Machine-learning estimates, not calculations

Q: What does surrogate HSE give for Cd on Si's site next to Te on N's site in β-Si3N4 [P63/m] (remark: shallow levels aren't counted)?
A: The transition level above valence band (-1/-2) is 5.76 eV.

Task: estimate the ML-estimated HSE result for C on Ga's site next to interstitial Ga in wurtzite GaN [P63mc] (remark: shallow levels aren't counted).
Answer: transition level above valence band (+1/0) 2.88 eV

Task: estimate the surrogate HSE result for the Li-N pair (Li_Al–N_i) in alpha-Al2O3 [R-3c, #167] (remark: shallow levels aren't counted).
Answer: transition level above valence band (-2/-3) 4.84 eV

Q: What does ML-estimated HSE give for the Cl-H pair (Cl_O–H_i) in B1 MgO (remark: shallow levels aren't counted)?
A: The transition level above valence band (+2/0) is 4.4 eV.

Q: What does ML-predicted HSE give for Zn on In's site next to interstitial N in zinc-blende InP [F-43m] (remark: shallow levels aren't counted)?
A: The transition level above valence band (0/-1) is 1.04 eV.

Task: estimate the ML-predicted HSE result for the Ga-La pair (GaHf–LaZr) in monoclinic HfO4Zr [Pc, #7] (an ordered alloy) (remark: shallow levels aren't counted).
Answer: transition level above valence band (+2/+1) 0.42 eV

Task: estimate the ML-estimated HSE result for the W-Co pair (W_Zr–Co_i) in monoclinic O2Zr [P2_1/c, #14] (remark: shallow levels aren't counted).
Answer: transition level above valence band (+3/+2) 2.71 eV

Task: estimate the ML-HSE result for a complex of a vanadium dopant on a Si site and vanadium in an interstitial position in 4H-CSi (remark: shallow levels aren't counted).
Answer: transition level above valence band (+1/0) 1.74 eV

Task: estimate the estimated HSE result for the Co-N pair (Co_i–N_i) in h-BN [P6_3/mmc, #194] (remark: shallow levels aren't counted).
Answer: transition level above valence band (-1/-2) 4.93 eV

Task: estimate the ML-estimated HSE result for the Ta-Fe pair (Ta_Hf–Fe_i) in o-HfO2 [Pca2_1, #29] (remark: shallow levels aren't counted).
Answer: transition level above valence band (+4/+3) 1.58 eV

Q: What does surrogate HSE give for Sr on Al's site next to interstitial C in zinc-blende AlAs [F-43m] (remark: shallow levels aren't counted)?
A: The transition level above valence band (0/-1) is 0.9 eV.

Task: estimate the ML-estimated HSE result for the N-N pair (NO–NO) in A-type La2O3 (remark: shallow levels aren't counted).
Answer: transition level above valence band (+1/-2) 2.76 eV

Task: estimate the ML-predicted HSE result for the N-N pair (N_O–N_i) in wurtzite OZn [P6_3mc, #186] (remark: shallow levels aren't counted).
Answer: transition level above valence band (+2/+1) 0.9 eV

Task: estimate the ML-HSE result for Mo on Al's site next to Ti on Al's site in wurtzite AlN [P63mc] (remark: shallow levels aren't counted).
Answer: transition level above valence band (+3/+2) 1.33 eV

Task: estimate the ML-predicted HSE result for the Hf-P pair (HfLa–PO) in rhombohedral AlLaO3 (remark: shallow levels aren't counted).
Answer: transition level above valence band (+4/+2) 1.85 eV

Q: What does estimated HSE give for the As-Si pair (AsO–SiO) in bixbyite O3Sc2 (remark: shallow levels aren't counted)?
A: The transition level above valence band (+1/-1) is 3.58 eV.